Neural-network predictions (not simulated directly)

| crystal | symmetry | method | modulus of rigidity (G) [GPa] |
|---|---|---|---|
| thallium bismuth selenide | #194 | ML-r²SCAN | 19.2 |
| In4GaN5 | #33 | ML-r²SCAN+rVV10 | 64 |